Surrogate-model predictions for known or invented materials (not calculations).

ML-r²SCAN+rVV10 run on amorphous Si94Nb6 oxide (remark: a learned potential made the glass) finished: formation energy per atom (E_form) = -2.97 eV atom⁻¹
ML-r2SCAN meta-GGA run on Ga₃AsS₃ (space group P222₁) finished: ε_∞ = 6.74
ML-r²SCAN+rVV10 with HSE06 band edges run on P4/mmm TiAl(001) on F-43m InAs(110) (remark: this method failed a lab check) finished: electron injection barrier = -0.47 eV
ML-r²SCAN+U run on nickel cobalt iridium oxide (NiCoIr₂O₆) (space group R3) finished: G-modulus = 75 GPa
ML-r²SCAN+rVV10 with HSE06 band edges run on single-layer tin monoxide supported on nickel (100) (remark: this method failed a lab check) finished: electron injection barrier = 1.87 eV
ML-r²SCAN+rVV10 run on C49 zirconium disilicide (010) with a trigonal SrMg₂Sb₂ (101̄1) overlayer (remark: this method failed a lab check) finished: work of separation per unit area = 1.42 J m-2
ML-DFT (PBEsol) run on Ta6CoAs2 (space group P-62m), (11-21) surface finished: work function φ = 4.20 eV
ML-DFT (PBEsol) run on zirconium oxide (Zr₅O₂) (space group C2/c) finished: intrinsic resistivity at 300 K = 96 μΩ·cm
ML-r2SCAN meta-GGA run on Cu2Cr3TiS8 (space group Pmna), neutral Ti vacancy, Ti-rich finished: ΔE_f = 6.68 eV
ML-r2SCAN meta-GGA run on mercury zinc telluride (HgZn₂Te₃) (space group Cc) finished: hole mass = 0.48 mₑ
ML-r2SCAN meta-GGA run on indium bismuthide contact on gallium antimonide (110) finished: interfacial energy = 0.36 J m-2
ML-r2SCAN meta-GGA run on crystalline Zr on amorphous HfSiO4 with 7 O/nm² between them (remark: a learned potential made the glass; this method failed a lab check) finished: effective work function = 3.92 eV